Estimates for ideal, clean interfaces

tetragonal WSi2(101)/orthorhombic BaAg2(112) junction by estimated r²SCAN+rVV10 -> separation work 2.09 J/m^2
P-31c Ti3O(0001) on P-3m1 CaMg2N2(0001) by estimated r²SCAN+rVV10 (remark: this method failed a lab check: work of separation) -> separation work 1.78 J/m^2
monoclinic Sr2Ru3O10(10-1)/B2 TmTl(100) junction by estimated r²SCAN+rVV10 -> separation work 5.73 J/m^2
rhombohedral NdAlO3(10-14)/monoclinic TaON(100) junction by estimated r²SCAN+rVV10 -> separation work 2 J/m^2
orthorhombic ZrSi(001)/tetragonal Mn3Ga(001) junction by estimated r²SCAN+rVV10 -> separation work 2.81 J/m^2
C2/m TaSb2(001) on I4/m Ti5Se4(110) by estimated r²SCAN+rVV10 -> separation work 1.75 J/m^2
tetragonal YSi2(001)/tetragonal ScPO4(110) junction by estimated r²SCAN+rVV10 (remark: this method failed a lab check: work of separation) -> separation work 0.35 J/m^2
Im-3m Mo(111) on Pnma TlF3(101) by estimated r²SCAN+rVV10 (remark: this method failed a lab check: work of separation) -> separation work 4.63 J/m^2
I-42m Ag2BaGeS4(100) on R-3m La2GeI2(0001) by estimated r²SCAN+rVV10 -> separation work 0.21 J/m^2
cubic Li2Se(111)/tetragonal Ba4As2O(110) junction by estimated r²SCAN+rVV10 -> separation work 0.5 J/m^2
P-3m1 Ge2As2Te5(0001) on P41212 SiO2(001) by estimated r²SCAN+rVV10 -> separation work 0.67 J/m^2
body-centered cubic Nb(110)/cubic VH2(110) junction by estimated r²SCAN+rVV10 -> separation work 3.74 J/m^2
cubic ScS(100)/cubic LaPt2(100) junction by estimated r²SCAN+rVV10 -> separation work 1.57 J/m^2
tetragonal CdGeAs2(101)/cubic InP(110) junction by estimated r²SCAN+rVV10 -> separation work 0.78 J/m^2
Pm-3m SrTiO3(100) on C2/c Y2MoO6(100) by estimated r²SCAN+rVV10 -> separation work 1.49 J/m^2
cubic GaAs(100)/chalcopyrite CuAlTe2(001) junction by estimated r²SCAN+rVV10 -> separation work 1.55 J/m^2
SnO2-terminated BaSnO3(001) (cubic perovskite type) with a Nb(110) overlayer by estimated r²SCAN+rVV10 (remark: this method failed a lab check: a work of adhesion's change between two substrates) -> ideal work of separation (W_sep) 3.46 J/m^2
hexagonal Cd(10-11)/tetragonal Sn(110) junction by estimated r²SCAN+rVV10 -> separation work 1.23 J/m^2
face-centered cubic Rh(100)/tetragonal Zr3Te(100) junction by estimated r²SCAN+rVV10 -> separation work 4.26 J/m^2
Pnma PbBr2(001) on R-3m Bi2Se3(0001) by estimated r²SCAN+rVV10 -> separation work 0.19 J/m^2
rhombohedral HgIn(10-14)/cubic ZnTe(110) junction by estimated r²SCAN+rVV10 (remark: this method failed a lab check: work of separation) -> separation work 0.61 J/m^2
cubic ErSb(100)/cubic ZnTe(100) junction by estimated r²SCAN+rVV10 (remark: this method failed a lab check: work of separation) -> separation work 0.89 J/m^2
R-3c InBO3(10-14) on P42/mmc PtS(112) by estimated r²SCAN+rVV10 -> separation work 1.63 J/m^2
orthorhombic PtSi(011)/hexagonal Cd(10-10) junction by estimated r²SCAN+rVV10 -> separation work 1.77 J/m^2
tetragonal HfSiS(001)/cubic LaRu2(100) junction by estimated r²SCAN+rVV10 -> separation work 1.75 J/m^2
body-centered cubic Mo(110)/loellingite FeAs2(010) junction by estimated r²SCAN+rVV10 (remark: this method failed a lab check: work of separation) -> separation work 3.4 J/m^2
rhombohedral Sr2NI(10-11)/orthorhombic AlGaN2(010) [wurtzite (10-10)] junction by estimated r²SCAN+rVV10 -> separation work 0.76 J/m^2
Fm-3m LuS(100) on I-42d MgSiAs2(001) by estimated r²SCAN+rVV10 (remark: this method failed a lab check: work of separation) -> separation work 1.14 J/m^2
rhombohedral RbLuO2(0001)/α-GaGeTe(0001) junction by estimated r²SCAN+rVV10 -> separation work 0.23 J/m^2
orthorhombic CaAg(010)/hexagonal Ti(0001) junction by estimated r²SCAN+rVV10 -> separation work 2.01 J/m^2
cubic FeRh(100)/cubic Mo3Ge(100) junction by estimated r²SCAN+rVV10 -> separation work 4.6 J/m^2
face-centered cubic Ni(100)/cubic PdCu3(100) junction by estimated r²SCAN+rVV10 -> separation work 3.72 J/m^2